# Estimates from a network trained on simulations

At the ML-DFT (r2SCAN) level, V in dilute solid solution in rhodium shows a heat of solution with respect to the pure elemental solute of -1.73 eV. At the ML-DFT (r2SCAN) level, K3SrCO7P [P21/m, no. 11] shows a formation energy per atom of -2.42 eV atom⁻¹. At the ML-DFT (r2SCAN) level, the YZn/gallium nitride (000-1) interface shows an interface energy per unit area of 0.21 J/m^2. At the ML-DFT (r2SCAN) level, a neutral Nb vacancy in InIrNb [F-43m, no. 216] (μ_Nb at the Nb-rich limit) shows a ΔEf of 1.56 eV.